Estimates, from a fitted model

# ML-estimated band gap [electronvolts]; ML-estimated Young modulus [GPa]; ML-estimated atomic volume [Å³]
Cs5BiP3.92F0.08Se12, 1.8 17.5 34
Bi2Mo0.06S0.94I2O11, 3.6 52 15.0
Hg₀.₂₁Ni₀.₇₉O, 2.1 142 10.2
Li2In4CuSn3Se14, 1.3 38.6 27
ClH₅HoN, 4.5 50 10.9
Na₀.₉K₀.₁GaGe₃Se₈, 2.3 34.5 27
PrNdS₃, 2.2 90 24
K₀.₈Tl₁.₂NbCuS₄ (Fddd), 2.2 29.0 26
Li0.7Ag0.3LuS2, 2.8 79 20
AgHg₂Al₀.₈₅Bi₀.₁₅Se₄, 0.9 40.9 26
Cu₀.₅₂Ag₁.₄₈ZnSnS₄, 1.6 58 22
Li₂Zn(SnS₃)₂, 2.9 47.4 22
Ca₀.₀₃Sr₀.₉₇C₂, 3.2 39.3 19.1
NaLi₀.₈Ag₀.₂Te, 2.5 36.0 26
GeSe₀.₀₃S₀.₉₇, 1.6 52 21
Fe₁.₉₂Mg₀.₀₈GeO₄, 2.4 148 10.8
Cs₂K₄Se₂S, 2.7 20.8 38
SrFeSO, 1.4 83 18.8
CsNiI₂.₇₆S₀.₂₄, 1.2 17.7 36
InAg1.45K0.3Sb5.75Se11, 1.0 35.6 27
BaBi0.99La0.01OTe, 0.8 53 29
As₀.₆TeSi₀.₄, 0.9 46.2 27
ErSiBiO5, 3.8 145 13.1
Si₀.₉₉Ge₀.₀₁, 1.1 152 20
TiPN3, 2.1 283 9.9
Na₂ZrBr₆O₁₈, 4.8 38.2 15.3
Sb2O0.89S2.11, 1.9 43.3 22
Ga5Zn2BrO9, 4.1 145 12.6
Na₂.₈₅K₀.₁₅PS₄, 3.7 26.8 22
Sr2ErTaO6, 4.6 201 14.0
Rb₂IrBr₆, 1.5 15.7 31
Cu₃Bi₆IO₁₀, 1.8 62 17.4